| Crystal | Symmetry | Case | Theory | Remark | Transition level above valence band (+1/0) [eV] |
|---|---|---|---|---|---|
| BaGeSiS4 | P21/m | Sb on Ge's site | ML-r²SCAN+rVV10 with HSE06 band edges | further charges may be stable | 2.1 |
| BaS | Fm-3m, #225 | V<sub>S</sub> center | ML-DFT-HSE06 | further charges may be stable | 3.0 |
| Ba<sub>3</sub>Y<sub>2</sub>MoO<sub>9</sub> | C2/c, #15 | Ba<sub>i</sub> center | ML-DFT-HSE06 | further charges may be stable | 3.1 |
| Cd<sub>2</sub>BeO<sub>3</sub> | C2/c, #15 | Co<sub>Cd</sub> center | ML-r²SCAN with HSE06 band edges | further charges may be stable | 1.3 |
| Zn<sub>5</sub>As<sub>2</sub>S<sub>10</sub> | Pnma, #62 | Cl<sub>S</sub> center | ML-DFT-HSE06 | further charges may be stable | 1.3 |
| ordered CdTe<sub>0.875</sub>Se<sub>0.125</sub> | F-43m, #216 | Y<sub>Cd</sub> center | ML-r²SCAN+rVV10 with HSE06 band edges | further charges may be stable | 1.4 |
| BaHfN<sub>2</sub> | P4/nmm, #129 | P<sub>N</sub> center | ML-r²SCAN with HSE06 band edges | further charges may be stable | 0.5 |
| ordered ZrSe<sub>0.5</sub>S<sub>1.5</sub> | C2/m, #12 | H<sub>i</sub> center | ML-DD-RSH-CAM | further charges may be stable | 1.4 |
| hexagonal perovskite Ba<sub>5</sub>Ta<sub>4</sub>O<sub>15</sub> | - | W<sub>Ta</sub> center | ML-r²SCAN with HSE06 band edges | further charges may be stable | 3.8 |
| Li2TiO3 | Cmcm | F on O's site | ML-r²SCAN with HSE06 band edges | further charges may be stable | 4.1 |
| Li<sub>3</sub>VO<sub>4</sub>·6H<sub>2</sub>O | R3, #146 | Se<sub>Li</sub> center | ML-r²SCAN with HSE06 band edges | further charges may be stable | 3.6 |
| GaP | F-43m | P on Ga's site | ML-DFT-HSE06 | further charges may be stable | 1.3 |
| Cd<sub>3</sub>SiO<sub>5</sub> | P4/nmm, #129 | In<sub>Cd</sub> center | ML-DFT-HSE06 | further charges may be stable | 2.5 |
| CdTe | F-43m, #216 | Te<sub>Cd</sub> center | ML-r²SCAN with HSE06 band edges | further charges may be stable | 0.5 |
| P<sub>2</sub>Se<sub>3</sub> | P2<sub>1</sub>/c, #14 | Sb<sub>Se</sub> center | ML-DFT-HSE06 | further charges may be stable | 0.7 |
| Mg5(BO3)3F | Pnma | As on O's site | ML-DFT-HSE06 | further charges may be stable | 2.6 |
| Na3Sc3TeS8 | R-3m | S vacancy | ML-DFT-HSE06 | further charges may be stable | 1.1 |
| B3 BeTe | - | I<sub>Te</sub> center | ML-DFT-HSE06 | further charges may be stable | 2.6 |
| Li<sub>5</sub>TaO<sub>5</sub> | C2/m, #12 | C<sub>O</sub> center | ML-r²SCAN with HSE06 band edges | further charges may be stable | 2.6 |
| CsSmGeS4 | P212121 | S vacancy | ML-DD-RSH-CAM | further charges may be stable; 4f levels left out | 1.8 |
| Na2AsTe3 | P21/c | As vacancy | ML-r²SCAN with HSE06 band edges | further charges may be stable | 0.6 |
| KTcO<sub>4</sub> | I4<sub>1</sub>/a, #88 | H<sub>i</sub> center | ML-DFT-HSE06 | further charges may be stable | 3.1 |
| Be2Si2C3 | Pcca | C vacancy | ML-r²SCAN with HSE06 band edges | further charges may be stable | 1.5 |
| Ag3VSe2S2 | Cmm2 | N on S's site | ML-DFT-HSE06 | further charges may be stable | 0.0 |